Calculated results with some random noise added

At the approximate hybrid DFT (HSE06) level, Cl on O's site next to N on O's site in wurtzite ZnO (P63mc) shows a complex binding energy for Fermi level at the conduction band minimum (positive = bound) of 0.47 eV. According to approximate hybrid DFT (HSE06), an indium–fluorine defect pair (In_Si–F_i) in diamond cubic Si has a complex binding energy for neutral pair from neutral constituents (positive = bound) of 1.71 eV. According to approximate hybrid DFT (HSE06), a gallium–tantalum defect pair (Ga_Sn–Ta_Sn) in rutile SnO2 has a complex binding energy for neutral pair from neutral constituents (positive = bound) of 2.3 eV. At the approximate hybrid DFT (HSE06) level, a nitrogen–hydrogen defect pair (N_O–H_i) in cubic Y2O3 (Ia-3) shows a complex binding energy for (N_O–H_i)^{3+} formed from N_O^{2+} + H_i^{+} (positive = bound) of -0.79 eV. According to approximate hybrid DFT (HSE06), a gallium–oxygen defect pair (Ga_In–O_i) in c-In2O3 has a complex binding energy for (Ga_In–O_i)^{0} formed from Ga_In^{0} + O_i^{0} (positive = bound) of 0.76 eV. According to approximate hybrid DFT (HSE06), a phosphorus–vacancy defect pair (P_Ge–V_Si) in zinc-blende Si0.5Ge0.5 (ordered alloy) has a complex binding energy for (P_Ge–V_Si)^{0} formed from P_Ge^{+} + V_Si^{-} (positive = bound) of 1.12 eV. According to approximate hybrid DFT (HSE06), a hafnium–vacancy defect pair (Hf_Al–V_O) in rhombohedral LaAlO3 (R-3c) has a complex binding energy for neutral pair from neutral constituents (positive = bound) of 0.92 eV. At the approximate hybrid DFT (HSE06) level, P on S's site next to Ti on Mo's site in 2H-MoS2 (P63/mmc) (remark: P_S–Ti_Mo(-3) may not be converged) shows a complex binding energy for (P_S–Ti_Mo)^{3-} formed from P_S^{-} + Ti_Mo^{2-} (positive = bound) of -1.41 eV. According to approximate hybrid DFT (HSE06), a barium–indium defect pair (Ba_Hf–In_Hf) in m-HfO2 (remark: the host may rearrange around Ba_Hf–In_Hf(0); the host may rearrange around Ba_Hf(+1); a lower state of Ba_Hf(+1) may be missing; the host may rearrange around In_Hf(+1)) has a complex binding energy for Fermi level at the host's own trapped hole's level (positive = bound) of 0.37 eV. At the approximate hybrid DFT (HSE06) level, a vacancy–hydrogen defect pair (V_P–H_i) in zinc-blende GaP (remark: v_P–H_i can rearrange into a lower defect; v_P can rearrange into a lower defect) shows a complex binding energy for (V_P–H_i)^{2+} formed from V_P^{+} + H_i^{+} (positive = bound) of 1.37 eV. At the approximate hybrid DFT (HSE06) level, a beryllium–titanium defect pair (Be_Si–Ti_Si) in 4H-SiC shows a complex binding energy for neutral pair from neutral constituents (positive = bound) of 0.6 eV. At the approximate hybrid DFT (HSE06) level, a fluorine–vacancy defect pair (F_O–V_Si) in Si2N2O (Cmc2_1) (remark: the host may rearrange around F_O–v_Si(+1); a lower state of v_Si(+1) may be missing; v_Si can rearrange into a lower defect) shows a complex binding energy for Fermi level at the valence band maximum (positive = bound) of 2.25 eV. According to approximate hybrid DFT (HSE06), a zinc–vacancy defect pair (Zn_Al–V_Al) in alpha-Al2O3 (remark: Zn_Al–v_Al can rearrange into a lower defect; v_Al can rearrange into a lower defect) has a complex binding energy for (Zn_Al–V_Al)^{3-} formed from Zn_Al^{-} + V_Al^{2-} (positive = bound) of -0.17 eV. At the approximate hybrid DFT (HSE06) level, a vacancy of O next to a vacancy of O in β-Ga2O3 (C2/m) shows a complex binding energy for neutral pair from neutral constituents (positive = bound) of 0.36 eV. According to approximate hybrid DFT (HSE06), a tantalum–vacancy defect pair (Ta_W–V_W) in 2H-WSe2 (remark: Ta_W–v_W(-3) may not be converged) has a complex binding energy for (Ta_W–V_W)^{3-} formed from Ta_W^{-} + V_W^{2-} (positive = bound) of -0.28 eV. At the approximate hybrid DFT (HSE06) level, a silicon–fluorine defect pair (Si_Ga–F_i) in InGaZnO4 (P2/m) (ordered alloy) (remark: Si_Ga–F_i(0) can rearrange into a lower defect; Si_Ga–F_i can rearrange into a lower defect; F_i can rearrange into a lower defect) shows a complex binding energy for (Si_Ga–F_i)^{0} formed from Si_Ga^{+} + F_i^{-} (positive = bound) of 0.4 eV. According to approximate hybrid DFT (HSE06), Al on Ga's site next to C on Ga's site in wurtzite GaN (P63mc) has a complex binding energy for (Al_Ga–C_Ga)^{+} formed from Al_Ga^{0} + C_Ga^{+} (positive = bound) of 0.11 eV. According to approximate hybrid DFT (HSE06), a hafnium–zirconium defect pair (Hf_Si–Zr_Si) in quartz (SiO2) (P3_221) has a complex binding energy for neutral pair from neutral constituents (positive = bound) of -0.59 eV. At the approximate hybrid DFT (HSE06) level, a fluorine–vacancy defect pair (F_Te–V_Cd) in zinc-blende CdTe (F-43m) shows a complex binding energy for Fermi level at the conduction band minimum (positive = bound) of 1.13 eV. At the approximate hybrid DFT (HSE06) level, Na on Ca's site next to interstitial H in CaF2 (Fm-3m) shows a complex binding energy for (Na_Ca–H_i)^{0} formed from Na_Ca^{-} + H_i^{+} (positive = bound) of 1.35 eV. According to approximate hybrid DFT (HSE06), a vacancy–hydrogen defect pair (V_Hf–H_i) in zircon-type HfSiO4 (remark: the host may rearrange around v_Hf–H_i(+1)) has a complex binding energy for (V_Hf–H_i)^{+} formed from V_Hf^{0} + H_i^{+} (positive = bound) of 1.98 eV. At the approximate hybrid DFT (HSE06) level, an yttrium–hydrogen defect pair (Y_Zr–H_i) in monoclinic ZrO2 (P2_1/c) shows a complex binding energy for Fermi level at the conduction band minimum (positive = bound) of -0.16 eV.